Estimates for ideal, clean interfaces

crystal, method, remark, work of separation [J/m²]
Fm-3m Cu(110) on Pnma PdGe(101), surrogate r²SCAN+rVV10, -, 2.9
tetragonal InGaP₂(100) [zincblende (110)]/orthorhombic Rb₂S₅(001), surrogate r²SCAN+rVV10, -, 0.3
Pnma CuSbS2(001) on Fm-3m LiBr(100), surrogate r²SCAN+rVV10, -, 0.3
hexagonal Re(0001)/cubic Mo₃Si(100), surrogate r²SCAN+rVV10, -, 5.1
hexagonal Mg(0001)/cubic Laves phase HfMo₂(110), surrogate r²SCAN+rVV10, -, 2.6
orthorhombic Nb₃B₄(001)/tetragonal Ni₂B(101), surrogate r²SCAN+rVV10, -, 5.1
fcc Pt(111)/rhombohedral Fe₂O₃(0001), surrogate r²SCAN+rVV10, this method failed a lab check: work of separation, 1.9
orthorhombic antiperovskite Ba₃GeO(010)/rock-salt TbN(100), surrogate r²SCAN+rVV10, -, 0.8
Fm-3m Al(110) on Pa-3 PdAs2(100), surrogate r²SCAN+rVV10, -, 1.7
tetragonal Nb₅Se₄(110)/Cu3Au-type PaIr₃(110), surrogate r²SCAN+rVV10, -, 2.6
cubic CsH(100)/orthorhombic antiperovskite Sr₃SiO(010), surrogate r²SCAN+rVV10, -, 0.6
monoclinic BiVO₄(110)/chalcopyrite-type CuPN₂(110), surrogate r²SCAN+rVV10, -, 0.8
P4/mcc NbTe4(100) on I4/m Ti5Se4(100), surrogate r²SCAN+rVV10, -, 0.6
cubic LaSb(100)/rutile RuO₂(110), surrogate r²SCAN+rVV10, -, 2.4
cubic Fe(100)/rutile IrO₂(110), surrogate r²SCAN+rVV10, -, 3.4
tetragonal Co₂B(110)/hexagonal Na₃Sb(101̄0), surrogate r²SCAN+rVV10, this method failed a lab check: work of separation, 1.7